BaIn2Ga2 in #139; ML-r²SCAN; intraband plasma frequency 4.48 eV
Ta22Al15Cr2Pb3 in #65; ML-r²SCAN; predicted band gap 0.00 eV
BiCdSe2Br in #12; ML-r²SCAN; elastic shear modulus 16.2 GPa
film of hexagonal La(0001) on ZrSi(001); ML-r²SCAN+rVV10 (remark: this method failed a lab check); work per unit area to separate the interface into two free surfaces 2.46 J m⁻²
La0.56Si0.38Ti0.06O1.72 glass; ML-r²SCAN (remark: a learned potential made the glass); predicted E_gap (incl. tail states) 3.99 eV
crystalline NTc gate electrode on HfO2, with 7 O/nm² at the interface; ML-r²SCAN (remark: a learned potential made the glass); unrelaxed work of adhesion 3.26 J m⁻²
CdSe/MgSe heterostructure, coherently strained to (001)-oriented ZnTe; ML-HSE06+SOC (remark: this method failed a lab check); Ec(MgSe) - Ec(CdSe) 1.28 eV
ScNi2Ga on ZnS(001); ML-r²SCAN with HSE06 band edges (remark: this method failed a lab check); electron Schottky barrier 0.82 eV
single-layer ZrS2 on a Tl(10-10) electrode; ML-r²SCAN+rVV10; rigid work of separation 0.56 J m⁻²
ScCo3Zn9 in #12; ML-r²SCAN; predicted band gap 0.00 eV
double-layer Ta3ReSe8; ML-r²SCAN+rVV10 (remark: this method failed a lab check); energy per unit area required to separate the layers 0.354 J m⁻²
In0.75Ga0.25As0.4375P0.1875Sb0.375/ZnCdSe (Zn content 50%) heterostructure, coherently strained to (001)-oriented GaSb; ML-HSE06+SOC (remark: this method failed a lab check); Ec(Zn0.5Cd0.5Se) - Ec(In0.75Ga0.25As0.4375P0.1875Sb0.375) 0.24 eV
Bi2Zr3O9 in #158; ML-r²SCANh; clamped-ion dielectric permittivity ε(∞) 4.96
MnTi3C4 in #221; ML-PBEsol; intrinsic resistivity at 300 K 22.2 uOhm cm
FeF2(110)/monoclinic ZrO2(11-1) heterojunction; ML-r²SCAN+rVV10 with HSE06 band edges; Ev(FeF2) - Ev(ZrO2) 2.18 eV
MnLa4Bi5 in #71; ML-r²SCAN+rVV10; intraband plasma frequency 1.82 eV